# Neural-network predictions for possibly hypothetical materials (not calculations)

crystal  symmetry  functional  elastic shear modulus [GPa]
B8Cu7O19  #15  ML-DFT-r2SCAN  46.4
AgMnLaSi2  #119  ML-DFT-r2SCAN  61
Pt3CoFe7Li2O17  #143  ML-r2SCAN+U  66
Ir9O  Pmmn  ML-r2SCAN+rVV10  165
In3Au2GaCa3  #189  ML-DFT-r2SCAN  30.6
ZrTlNaS2O  #14  ML-DFT-r2SCAN  18.9
HgAuTe2  P21/c  ML-r2SCAN+rVV10  12.9
PdNiRe5  #33  ML-DFT-r2SCAN  147
V2Al  #227  ML-DFT-r2SCAN  44.9
Sc2CuS4  #227  ML-DFT-r2SCAN  27.3
La6Sb3AsP2  #12  ML-r2SCAN+rVV10  38.5
Mn4MoNb3  #123  ML-DFT-r2SCAN  95
Zr3MnCo3Pd  P4mm  ML-DFT-r2SCAN  60
Zr3Al4V10Mo2Ir2  I4/mmm  ML-DFT-r2SCAN  77
BiAgO2  #9  ML-DFT-r2SCAN  15.2
CaZr3NbSn3Ir  Pm  ML-DFT-r2SCAN  52
MgTa2O6  #2  ML-DFT-PBEsol  59
Y3LaSi3  #161  ML-DFT-r2SCAN  42.0
Ga5Ni3Sm2  #191  ML-DFT-r2SCAN  63
Ga2W4C3  #6  ML-DFT-r2SCAN  133
Zn2Mn5K2Sb4As2  #157  ML-DFT-r2SCAN  17.4
K3NaGa4O8  Pca21  ML-r2SCAN+U  33.4
Zn4AuIr2  #65  ML-DFT-r2SCAN  60
Ru11Ce4Ba2  #164  ML-DFT-r2SCAN  20.5
Ti4HfC4N  #166  ML-DFT-r2SCAN  205
Ag6Cu2ZnTl3F12  #35  ML-DFT-r2SCAN  13.3
Lu4Sc2O9  #165  ML-DFT-r2SCAN  78
NiGeGa2O6  #69  ML-DFT-r2SCAN  89
CaAlV2O6  P21  ML-r2SCAN+U  101
W3Cu2Se4  #2  ML-DFT-r2SCAN  28.4
Mn4Pd3Pt6PbO21  R3  ML-r2SCAN+U  74
CuGd2KTeSe3  #63  ML-r2SCAN+rVV10  25.2